Estimates, from a fitted model

# ML-estimated band gap [electron-volts]; ML-estimated Young's modulus E [GPa]
FeBi3W2O12 is 2.4, 120
Mg2GeSe2S2 (P21/m) is 2.5, 65
FeAs4 is 0.16, 200
Cd4Sb2.85N0.15 is 0.42, 41
Si3Co0.85Ru0.15P3 is 1.5, 220
ZnC2(SN)2 is 4.2, 23
CsCo2Ag3Te4.85S0.15 is 0.49, 32
GaV5O8 is 0.36, 210
Ba2Bi0.1Ge0.9Se4 is 2.0, 39
Zr0.86Ti0.14S3 is 1.7, 63
Cu3Bi6Se10Ir (Pnma) is 0.45, 49
K5YbZnSe4O17 is 3.8, 45
LiRh2S4 is 0.9, 80
BaCuBiO5 is 1.4, 80
NaIn0.64Ga0.36O2 is 4.0, 150
Zn0.91Ca0.09O is 3.3, 100
CdEuLi2Sb2 is 0.73, 61
Cs2Ta15O32 is 0.38, 180
As2PdS6 is 1.3, 38
BiTe2H12C6Br3 is 1.9, 14
Ag2TeO2.95Se0.05 is 2.6, 35
Zr(TeO3)2 is 4.2, 59
Cs2PdBr3F3 is 1.7, 16
CsLiHgS2 is 2.5, 38
Fe2GeSe4 is 0.58, 55
Ag0.8Li0.2BiS2 is 1.0, 47
Eu0.8Tb0.2RhO3 (Pnma) is 1.4, 190
Pt0.5Pd0.5I4 is 0.62, 24
Co0.86Sn0.14O is 2.5, 150
Yb2CuB8O16 is 3.8, 180
Cs4EuBr6 is 3.4, 18
K3Bi2Br9 is 2.6, 17